Within ML-DFT-HSE06, the (010) surface of AmSnO4 (C2/c) (from the bulk band edges) is found to have a valence band maximum below the vacuum level of 7.23 eV. Within ML-DFT-HSE06, a (010)-oriented surface of Fe(SO4)Cl (P21/c) (from the bulk band edges) is found to have a valence band maximum below the vacuum level of 9.12 eV. The (001) surface of K3BiF8 (C2/c) (from the bulk band edges) was studied in ML-DFT-r2SCAN, where its valence band maximum below the vacuum level equals 8.26 eV. A (211)-oriented surface of InF3 (Pm-3m) (from the bulk band edges) was studied in ML-DFT-r2SCAN, where its valence band maximum below the vacuum level equals 11.06 eV. Within ML-DFT-r2SCAN, a (111)-oriented surface of Cu2ZrO3 (P-1) (from the bulk band edges) is found to have a valence band maximum below the vacuum level of 4.82 eV. Within ML-DFT-HSE06, a (001)-oriented surface of Pa2SnS6 (C2/c) (from the bulk band edges) is found to have a valence band maximum below the vacuum level of 6.04 eV. The (10-14) surface of InAl7O12 (R-3) (from the bulk band edges) was studied in ML-DFT-r2SCAN, where its valence band maximum below the vacuum level equals 7.28 eV. A (11-20)-oriented surface of Ba2PbTiO6 (R-3) (from the bulk band edges) was studied in ML-DFT-r2SCAN, where its valence band maximum below the vacuum level equals 6.47 eV. Within ML-DFT-HSE06, a (0001)-oriented surface of CaAl2Si2O8 (P-3) (from the bulk band edges) is found to have a valence band maximum below the vacuum level of 6.45 eV. Within ML-DFT-r2SCAN, a (100)-oriented surface of KMgBr2Cl (P21/m) (from the bulk band edges) is found to have a valence band maximum below the vacuum level of 7.05 eV. A (110)-oriented surface of CaMgO2 (I-42d) (from the bulk band edges) was studied in ML-DFT-r2SCAN, where its valence band maximum below the vacuum level equals 4.81 eV. A (221)-oriented surface of Mn2GeO6 (Pmma) (from the bulk band edges) was studied in ML-DFT-r2SCAN, where its valence band maximum below the vacuum level equals 7.61 eV. Within ML-DFT-r2SCAN, the (1-10) surface of La2SiO4(CO3) (P-1) (from the bulk band edges) is found to have a valence band maximum below the vacuum level of 6.77 eV. A (0001)-oriented surface of CsTbSe2 (R-3m) (from the bulk band edges) was studied in ML-DFT-HSE06 (remark: 4f levels left out), where its valence band maximum below the vacuum level equals 1.98 eV. The (100) surface of CsTe3O6F (P1) (from the bulk band edges) was studied in ML-DFT-r2SCAN, where its valence band maximum below the vacuum level equals 6.16 eV. A (110)-oriented surface of RbH4CoRuO4·H2O (Pmn21) (from the bulk band edges) was studied in ML-DFT-HSE06, where its valence band maximum below the vacuum level equals 4.21 eV. A (010)-oriented surface of ErNi2ScO5 (Pbam) (from the bulk band edges) was studied in ML-DFT-r2SCAN (remark: 4f levels left out), where its valence band maximum below the vacuum level equals 5.60 eV. The (010) surface of KMgPO4·H2O (Pmn21) (from the bulk band edges) was studied in ML-DFT-r2SCAN, where its valence band maximum below the vacuum level equals 5.16 eV. A (100)-oriented surface of Al3Ga3I2O16 (C2221) (from the bulk band edges) was studied in ML-DFT-r2SCAN, where its valence band maximum below the vacuum level equals 8.04 eV. The (010) surface of Fr3K12La3Se10O26 (P-1) (from the bulk band edges) was studied in ML-DFT-HSE06, where its valence band maximum below the vacuum level equals 4.42 eV. Within ML-DFT-HSE06, a (001)-oriented surface of ordered AlAs0.5P0.5 (I-42d) (from the bulk band edges) is found to have a valence band maximum below the vacuum level of 5.95 eV. Within ML-DFT-HSE06, a (001)-oriented surface of Mg3MnO2(SbO3)2 (C2) (from the bulk band edges) is found to have a valence band maximum below the vacuum level of 5.56 eV. A (011)-oriented surface of Ba4CaSi2N6 (Fddd) (from the bulk band edges) was studied in ML-DFT-HSE06, where its valence band maximum below the vacuum level equals 2.09 eV. Within ML-DFT-HSE06, the (331) surface of TlY3F10 (Fm-3m) (from the bulk band edges) is found to have a valence band maximum below the vacuum level of 8.27 eV.